Estimates for ideal, clean interfaces

{"formula": "rhombohedral NaScO2(10-14)/hexagonal BeO(11-20) interface", "xc": "ML-estimated r2SCAN+rVV10", "work of separation [J/m²]": 1.79}
{"formula": "hexagonal Pt2Ge(10-10)/monoclinic ZnSiO3(110) interface", "xc": "ML-estimated r2SCAN+rVV10", "remark": "this method failed a lab check: work of separation", "work of separation [J/m²]": 1.23}
{"formula": "I41md NbAs(101) on Pm-3n W(111)", "xc": "ML-estimated r2SCAN+rVV10", "work of separation [J/m²]": 4.65}
{"formula": "F-43m AlAs(111)A on R-3m TlBiTe2(0001)", "xc": "ML-estimated r2SCAN+rVV10", "work of separation [J/m²]": 0.42}
{"formula": "I41/amd WB(112) on Pm-3m VTc(110)", "xc": "ML-estimated r2SCAN+rVV10", "work of separation [J/m²]": 5.65}
{"formula": "orthorhombic CoGe2(201)/tetragonal SrMoO4(001) interface", "xc": "ML-estimated r2SCAN+rVV10", "remark": "this method failed a lab check: work of separation", "work of separation [J/m²]": 0.5}
{"formula": "CsCl-type TbZn(110)/cubic CsAu(100) interface", "xc": "ML-estimated r2SCAN+rVV10", "remark": "this method failed a lab check: work of separation", "work of separation [J/m²]": 1.08}
{"formula": "PbFCl-type LaSF(001)/cubic MgAl2O4(100) interface", "xc": "ML-estimated r2SCAN+rVV10", "work of separation [J/m²]": 1.98}